Machine-learning estimates for materials that may not exist (not simulated directly):

barium bismuth vanadium oxide BaBiVO5 in P-1 | ML-r2SCAN | shear modulus: 21.5 GPa
LaCa2N4 in Cmcm | ML-r2SCAN | formation energy: -0.97 eV per atom